None of the values below was calculated or measured; each is a machine-learned estimate of what the named method would yield. Some random noise has been added.

[estimated r²SCAN] The interface segregation energy (lowest-energy interface site minus semiconductor bulk site) for the H_i defect at the interface that Ge(110) forms with TaC (remark: an idealized interface) is -0.6 eV.
In the estimated r²SCAN description of interstitial C sitting between the HfGe (FeB type) film and the Si(001) surface (remark: an idealized interface), the segregation energy (best interface site versus semiconductor bulk, negative values favour pile-up) is about -3.1 eV.
For reference, the estimated r²SCAN bulk-to-interface transfer energy (dopant energy at the best interface site minus that in the semiconductor) for an interstitial Al atom at the junction of ScSi and Si(111) (remark: an idealized interface) is -1.0 eV.
According to estimated r²SCAN, the dopant segregation energy (best interface site relative to the semiconductor interior, negative if the interface is preferred) for the IrGa/Si(111) heterointerface hosting an extra F atom between lattice sites (remark: an idealized interface) equals about -1.93 eV.
The interface segregation energy (referenced to the dopant inside the semiconductor, negative if the best interface site attracts it) for one Pd atom in an interstitial position placed at the Zr₃Cu₄Si₂ (relaxed from COD 1539121)-on-Si(110) interface (remark: an idealized interface), according to estimated r²SCAN, is -1.96 eV.
For the best-site segregation energy for one Se atom in place of a host Si atom at the interface between Nb₃Ga₂ (relaxed from COD 1523839) and Si(110) (remark: an idealized interface), the estimated r²SCAN value is -1.7 eV.
At the estimated r²SCAN level, the dopant segregation energy (positive if the dopant prefers the semiconductor interior to every interface site) for one Te atom in place of a host Si atom at the interface of alpha-FeSi₂ on Si(001) (remark: an idealized interface) is -1.85 eV.
Next is a single Hf interstitial at the Ge(110) face beneath a layer of Yb (remark: an idealized interface), where estimated r²SCAN puts the bulk-to-interface segregation energy at about -3.0 eV.
For reference, the estimated r²SCAN minimum segregation energy (interface minus semiconductor interior, at the most favourable site) for an extra O atom between lattice sites sitting between the Ti film and the Ge(001) surface (remark: an idealized interface) is about -2.2 eV.
